Throughout this document, values are a machine-learned model's estimates of what the named functional would produce, not calculations or measurements. Some random noise has been added.

Property: association energy for neutral pair from neutral constituents (> 0 is attractive); system: the C_P–Ni_Ga pair in zinc-blende GaP (F-43m, No. 216); ML-estimated HSE06 value: -0.40 eV.
This section concerns a defect pair of a vanadium dopant on an In site and W at an interstitial site in indium monophosphide (InP), whose binding energy (positive if they attract) (between neutral defects) in ML-estimated HSE06 is 1.7 eV.
As for an interstitial S atom at an interface site in the tantalum digermanide/germanium(111) stack (remark: an idealized interface), the best-site segregation energy (interface minus semiconductor interior) with ML-estimated r²SCAN comes out at -2.7 eV.
Q: What is the ML-estimated HSE06 E_bind for neutral defects (> 0 is attractive) for Li on Si's site next to interstitial Mn in zinc-blende SiGe (F-43m, an ordered alloy)? A: 2.5 eV.
Q: What is the ML-estimated HSE06 Eb for neutral pair from neutral constituents (positive = bound) for C_Te–Al_Zn in zinc telluride (ZnTe) (F-43m, No. 216)? A: 2.4 eV.
In the case of interstitial Li placed at the tungsten mononitride-on-silicon(110) interface (remark: an idealized interface), the best-site segregation energy (interface minus semiconductor interior) from ML-estimated r²SCAN is -1.23 eV.
Next is Cl on O's site next to interstitial Ta in alpha-quartz GeO2 (P3121), where ML-estimated HSE06 puts the association energy (positive = bound) for neutral pair from neutral constituents at -1.4 eV.
For the Cr interstitial placed at the tantalum carbide (rock salt)-on-silicon(100) interface (remark: an idealized interface), the ML-estimated r²SCAN segregation energy (dopant energy at the best interface site minus that inside the semiconductor) is about -2.3 eV.
The short answer is that the ML-estimated r²SCAN+rVV10 interfacial work of separation for silver(001) on zinc oxide (10-10) (wurtzite structure) with 5.0e14 N atoms per square centimetre between them (remark: this method failed a lab check: a work of adhesion's change between two substrates) is 0.32 J/m².
The ML-estimated r²SCAN interface segregation energy for one Pt atom in an interstitial position where platinum digermanide meets silicon(100) (remark: an idealized interface) is about -1.87 eV.
Question: For the W interstitial in the interfacial region of Zr3Si2/germanium(110) (remark: an idealized interface), what is the segregation energy (energy change on moving the dopant from inside the semiconductor to its most stable interface site) in ML-estimated r²SCAN? Answer: about -2.6 eV.
The ML-estimated HSE06 binding energy of the complex (neutral pair from neutral constituents, energy cost of separating the pair) for the (C_Si–Ag_Si) defect complex in zincblende SiGe (modeled as an ordered alloy) is -0.3 eV.
Within ML-estimated r²SCAN+rVV10, the film-substrate work of separation (including relaxation, with the impurity remaining on the surface where it is more stable) for a film of titanium nitride (001) on Al-terminated Ti2AlC(0001) (211 MAX structure) with 1.3e15 atoms/cm² of Cl at the interface (remark: this method has passed no lab check, and failed one on pairs that react) comes to 1.37 J/m².
With the ML-estimated r²SCAN functional, the interfacial segregation energy (energy at the preferred interface site, taking the semiconductor interior as zero) for Zn at an interstitial site at an interface site in the a-Al2Ti2O7/silicon(100) stack (remark: an idealized interface; a learned potential made the glass) works out to -0.8 eV.
With ML-estimated r²SCAN+rVV10, the relaxed separation energy per unit area for a film of ruthenium(0001) on BaO-terminated barium stannate (001) (cubic perovskite structure) with 11.8 atoms/nm² of O at the interface (remark: this method failed a lab check: a work of adhesion's change between two substrates) is 0.3 J/m².
In the ML-estimated r²SCAN description of an interface between a-Y0.6B0.4O1.5 and silicon(100) containing one W atom in an interstitial position (remark: an idealized interface; a learned potential made the glass), the interface segregation energy is about 0.2 eV.
Density functional theory with ML-estimated HSE06 puts the binding energy E_b for neutral pair from neutral constituents (> 0 is attractive) for a H dopant on an O site neighboring a Zr interstitial defect (H_O–Zr_i) in beta-gallium oxide at about 0.86 eV.
The binding energy of the complex for neutral defects (positive if bound) that ML-estimated HSE06 assigns to Sn on Si's site next to interstitial Sc in zinc-blende SiGe (F-43m, an ordered alloy) is 0.5 eV.
